| Crystal | Functional | Remark | Barrier height ΦBn [eV] |
|---|---|---|---|
| TaNi2Ga/H-terminated diamond(100) interface | ML-r²SCAN with HSE06 band edges | this method failed a lab check | 4.9 |
| Nb3Au on ZnS(001) | ML-r²SCAN with HSE06 band edges | this method failed a lab check | 1.2 |